Surrogate-model predictions

[ML-r2SCAN+rVV10] fcc Pt(111)/palmierite-type Ba₃P₂O₈(0001) (remark: this method failed a lab check: work of separation): work of separation W_sep = 0.58 J m-2
[ML-r2SCAN+rVV10] hexagonal NiSb(101̄0)/body-centered tetragonal In(101): work of separation W_sep = 1.3 J m-2
[ML-r2SCAN+rVV10] Pmmn Cu3Al(021) on P63/mmc C(0001): work of separation W_sep = 0.37 J m-2
[ML-r2SCAN+rVV10] cubic LaRh₂(111)/tetragonal TiAl₃(001): work of separation W_sep = 3.11 J m-2
[ML-r2SCAN+rVV10] bcc Nb(100)/rhombohedral BaSiF₆(112̄0) (remark: this method failed a lab check: work of separation): work of separation W_sep = 0.73 J m-2
[ML-r2SCAN+rVV10] P63/mmc Tl(10-11) on P-3m1 Mg3Sb2(10-11) (remark: this method failed a lab check: work of separation): work of separation W_sep = 0.63 J m-2
[ML-r2SCAN+rVV10] cubic Nb₃Ge(111)/hexagonal Ti(0001): work of separation W_sep = 4.05 J m-2
[ML-r2SCAN+rVV10] tetragonal CdGeAs₂(100)/tetragonal ZnGa₂Te₄(100): work of separation W_sep = 1.23 J m-2
[ML-r2SCAN+rVV10] fcc Au(100)/tetragonal Zr₃Te(110): work of separation W_sep = 4.17 J m-2
[ML-r2SCAN+rVV10] tetragonal Hf₂Si(211)/orthorhombic Cu₃Ge(001): work of separation W_sep = 3.26 J m-2
[ML-r2SCAN+rVV10] trigonal TiSe₂(0001)/orthorhombic TaNi₃(010): work of separation W_sep = 2.12 J m-2
[ML-r2SCAN+rVV10] hexagonal BeO(101̄0)/tetragonal Rb₂HgO₂(001): work of separation W_sep = 0.29 J m-2